Surrogate-model predictions

{"compound": "m-HfO2", "system": "Ag_Hf-F_i associate", "method": "ML-predicted HSE06", "remark": "shallow levels aren't counted", "(0/−) charge transition level above the VBM [eV]": 0.91}
{"compound": "wurtzite GaN", "space_group": "P63mc", "system": "S on N's site next to interstitial O", "method": "ML-HSE06", "remark": "shallow levels aren't counted", "(+/−) charge transition level above the VBM [eV]": 2}